Surrogate-model predictions

compound & theory & remark & work of separation [J/m²] \\
\hline
Fm-3m PaAs(100) on C2/m Pt3Si(11-1) & surrogate r2SCAN+rVV10 & - & 2.88 \\
PtS(001)/Rb2SnCl6(100) interface & surrogate r2SCAN+rVV10 & - & 0.28 \\
rhombohedral Al2O3(0001)/CuBr(111)A interface & surrogate r2SCAN+rVV10 & - & 0.72 \\
V3Sb(100)/Ti2InN(0001) interface & surrogate r2SCAN+rVV10 & - & 3.89 \\
Cu(100)/AgGaS2(103) interface & surrogate r2SCAN+rVV10 & this method failed a lab check: work of separation & 1.75 \\
Fm-3m NdTe(100) on Pm-3m HoTl(111) & surrogate r2SCAN+rVV10 & - & 1.25 \\
ZrB12(100)/LaRu2(100) interface & surrogate r2SCAN+rVV10 & - & 3.94 \\
BaZnF4(110)/Sm2O2Se(01-11) interface & surrogate r2SCAN+rVV10 & - & 1.02 \\
CoPt(001)/Sc2O3(100) interface & surrogate r2SCAN+rVV10 & this method failed a lab check: work of separation & 1.4 \\
Cmcm YGe3(021) on P63/mmc Co(10-10) & surrogate r2SCAN+rVV10 & - & 3.05 \\
C2/m Pt3Si(10-1) on F-43m ScAuSn(110) & surrogate r2SCAN+rVV10 & this method failed a lab check: work of separation & 2.97 \\
Fm-3m Co2FeSi(111) on F-43m BeTe(110) & surrogate r2SCAN+rVV10 & this method failed a lab check: work of separation & 1.92 \\
C2/m TaAs2(20-1) on P63/m Ti3Se4(10-10) & surrogate r2SCAN+rVV10 & - & 1.46 \\
Pnma Ca2Si(100) on Pnma Mg2SiO4(100) & surrogate r2SCAN+rVV10 & - & 1.43 \\
BiCuS2(001)/Sr2In2O5(100) interface & surrogate r2SCAN+rVV10 & - & 0.99 \\
cubic NbN(100)/RuAl(100) interface & surrogate r2SCAN+rVV10 & - & 6.26 \\
SrSn2As2(0001)/YOF(0001) interface & surrogate r2SCAN+rVV10 & this method failed a lab check: work of separation & 0.24 \\
NaInSe2(11-20)/BaTe(100) interface & surrogate r2SCAN+rVV10 & - & 0.5 \\
Li(110) on ZrSi(111) (FeB structure) & surrogate r2SCAN+rVV10 & this method has passed no lab check, and failed one on pairs that react & 1.89 \\
Pm-3n W(110) on Fm-3m Co2MnGa(110) & surrogate r2SCAN+rVV10 & - & 4.87 \\
I4/mcm Ba3SiO5(112) on 4H SiC(11-20) & surrogate r2SCAN+rVV10 & - & 0.45 \\
P-3m1 Ti2O(0001) on Fm-3m PbS(100) & surrogate r2SCAN+rVV10 & this method failed a lab check: work of separation & 3.2 \\
Pd2B(101)/Zr3GeO8(101) interface & surrogate r2SCAN+rVV10 & this method failed a lab check: work of separation & 1.69 \\
Sr2NBr(10-14)/hexagonal BN(0001) interface & surrogate r2SCAN+rVV10 & - & 0.33 \\
CuBSe2(101)/Ge(110) interface & surrogate r2SCAN+rVV10 & - & 1.15 \\
SrZnO2(001)/ε-GaSe(0001) interface & surrogate r2SCAN+rVV10 & - & 0.44 \\
Nb3Sn(100)/Gd2BiO2(001) interface & surrogate r2SCAN+rVV10 & - & 3.05 \\
Al(111)/scheelite-structured HfGeO4(112) & surrogate r2SCAN+rVV10 & this method failed a lab check: a work of adhesion's change between two substrates & 2.03 \\
Cmcm NbB(001) on Cmcm Hf3AlN(001) & surrogate r2SCAN+rVV10 & - & 3.87 \\
HoTe(100)/cubic GeTe(100) interface & surrogate r2SCAN+rVV10 & this method failed a lab check: work of separation & 1.13 \\
Fm-3m Co2FeAl(110) on Im-3m Nb(100) & surrogate r2SCAN+rVV10 & - & 4.06 \\
hexagonal La(0001)/Ta2Ni(211) interface & surrogate r2SCAN+rVV10 & - & 3.04 \\